# Values estimated by a neural network (not first-principles results)

Within ML-PBEsol, NiRh5 [Pmmm, orthorhombic] is found to have a bulk modulus of 279 GPa. the GaAsSb (Sb content 87.5%)/In0.5625Ga0.4375As0.125P0.25Sb0.625 interface on InAs(110) was studied in ML-HSE06 with spin–orbit coupling (remark: this method failed a lab check), where its electron barrier from the first layer into the second equals -0.20 eV. hexagonal Ti2AlC(0001)/rhombohedral boron(10-11) was studied in ML-r²SCAN+rVV10 with HSE06 band edges (remark: this method failed a lab check), where its electron barrier equals 1.24 eV. LaIr6Ge4 [P-6m2, hexagonal] was studied in ML-r²SCAN, where its formation energy equals -0.53 eV per atom.